Surrogate-model predictions

1. trigonal MgO₂H₂(0001)/hexagonal MoTe₂(0001) stack: ML-r2SCAN+rVV10 work of separation 0.23 J/m²
2. cubic BaS(100)/rhombohedral YOF(0001) stack: ML-r2SCAN+rVV10 work of separation 0.35 J/m²
3. tetragonal BaCu₂O₂(001)/cubic TbN(100) stack: ML-r2SCAN+rVV10 work of separation 1.35 J/m²
4. hexagonal PtSn(101̄0)/tetragonal La₂O₂Te(101) stack: ML-r2SCAN+rVV10 (remark: this method failed a lab check: work of separation) work of separation 0.8 J/m²
5. P63/mmc LiO(0001) on P-3m1 CaMg2N2(0001): ML-r2SCAN+rVV10 work of separation 1.15 J/m²
6. cubic TiRe(100)/hexagonal LaGa₂(0001) stack: ML-r2SCAN+rVV10 work of separation 4 J/m²
7. hexagonal Zr₅Si₃(101̄0)/cubic LaN(100) stack: ML-r2SCAN+rVV10 (remark: this method failed a lab check: work of separation) work of separation 2.51 J/m²
8. cubic ScAl₃(111)/trigonal BaZnO₂(0001) stack: ML-r2SCAN+rVV10 (remark: this method failed a lab check: work of separation) work of separation 1.36 J/m²
9. orthorhombic LaRhO₃(001)/cubic Cu₃NbS₄(110) stack: ML-r2SCAN+rVV10 work of separation 1.63 J/m²
10. tetragonal TiSb₂(101)/hexagonal Hf(0001) stack: ML-r2SCAN+rVV10 work of separation 3.09 J/m²
11. cubic PbS(100)/cubic LiF(100) stack: ML-r2SCAN+rVV10 work of separation 0.3 J/m²
12. monoclinic NbAs₂(201̄)/cubic Co₂FeAl(111) stack: ML-r2SCAN+rVV10 work of separation 3.09 J/m²